Machine-learning estimates, not calculations

| Formula | Symmetry | System | Method | Remark | Result |
|---|---|---|---|---|---|
| 4H-SiC | - | Ag_C-Sc_Si complex | surrogate HSE06 | - | binding energy evaluated at the valence band's top 1.83 eV |
| wurtzite AlN | P63mc | Br substituting for N next to interstitial O | ML-estimated HSE06 | - | neutral complex dissociation energy 5.23 eV |
| α-quartz SiO2 | P3221 | Te_O substitution beside fluorine at an oxygen site | estimated HSE06 | shallow levels aren't counted | +3/+2 charge-state transition energy above the VBM 0.12 eV |
| GeO2 | - | C substituting O and migrating via a O vacancy carrying total charge -2, α-quartz | ML-predicted HSE06 | - | activation energy for migration 3.7 eV |
| wurtzite GaN | - | Na on Ga's site next to interstitial Li | ML-estimated HSE06 | shallow levels aren't counted | 0/-1 level, VBM-referenced 0.62 eV |
| GaSb | F-43m | +1 state of Co in interstitial configuration, zinc-blende | ML-predicted r2SCAN | - | migration barrier 0.4 eV |
| Ga2O3 | C2/m | Ta_Ga–V_Ga pair with charge -1, β-phase | ML-estimated r2SCAN | - | diffusion barrier 2.66 eV |
| Si | Fd-3m | Au migration by the interstitial mechanism, diamond-cubic, charge -1 | ML-r2SCAN | - | kinetic barrier to long-range diffusion 0.62 eV |
| zinc-blende GaAs | F-43m | 1NN complex of one Be atom in place of a host Ga atom with one I atom in place of a host As atom | surrogate HSE06 | - | binding energy (positive if they attract) (between neutral defects) 2.06 eV |
| monoclinic HfO2 | - | nearest-neighbour pair of Se occupying one O site and the C interstitial | ML-HSE06 | shallow levels aren't counted | thermodynamic 0/-2 level above the valence band 3.74 eV |
| monoclinic ZrO2 | - | Y at a Zr site paired with an O interstitial | ML-predicted HSE06 | - | binding energy (attraction positive) for Y_Zr(-1) + O_i(+2) → Y_Zr–O_i(+1) 0.82 eV |
| TiO2 | P42/mnm | Fe migration by the vacancy mechanism, rutile, on Ti's site, paired with a vacancy of Ti, charge -5 | estimated HSE06 | - | migration enthalpy 1.71 eV |
| θ-Al2O3 | - | Mg_Al-Li_i pair | ML-HSE06 | - | pair binding energy at total charge 0 0.75 eV |
| SiGe, ordered as zinc blende (the real alloy is random) | - | first-neighbour pair formed by an extra Si atom between lattice sites and C at a site normally held by Si | ML-estimated HSE06 | shallow levels aren't counted | transition level for +1/0 relative to the VBM 0.42 eV |
| molybdenite (MoS2) | P63/mmc | Si at a site normally held by Mo and a single Mo vacancy on neighbouring sites | surrogate HSE06 | shallow levels aren't counted | transition level above valence band (0/-1) 0.21 eV |
| MgO | - | vacancy-mediated Sr_Mg (V_Mg partner) [-2], rock-salt | surrogate r2SCAN | - | kinetic barrier to long-range diffusion 2.53 eV |
| tetragonal SrTiO3 | - | complex of Ge in place of one Sr atom and Hf replacing a Sr atom | ML-estimated HSE06 | shallow levels aren't counted | +4/+2 ionization level above the VBM 2.26 eV |
| Hf0.5Zr0.5O2 in hafnia's polar orthorhombic form, with Hf and Zr in alternate (001) planes | - | N atom occupying an O site beside substitutional C on the Zr sublattice | surrogate HSE06 | - | binding energy when E_F lies at the host's own trapped hole's level 3.07 eV |
| CaF2 | Fm-3m | K_int in the +1 charge state, fluorite-type | ML-estimated r2SCAN | - | migration barrier 2.03 eV |
| hafnon, HfSiO4 | - | nearest-neighbour pair of As on the Hf sublattice and H at an interstitial site | estimated HSE06 | - | binding energy (positive if they attract) (Fermi level at the conduction band's bottom) 0 eV |
| CdTe | - | Zr atom at an interstitial site carrying total charge +4, zinc-blende | ML-estimated HSE06 | - | kinetic barrier to long-range diffusion 1.57 eV |
| wurtzite ZnO | P63mc | Al_Zn-Ni_i complex | ML-predicted HSE06 | - | binding energy (positive if they attract) (Fermi level at the conduction band's bottom) -0.07 eV |
| diamond | - | carbon vacancy next to a Ni_i interstitial | estimated HSE06 | - | binding energy of the pair in charge state +1 4.95 eV |
| InGaZnO4 | P2/m | K_Zn-Mg_Ga pair, an ordered alloy | ML-HSE06 | shallow levels aren't counted | transition level above valence band (+2/+1) 0.09 eV |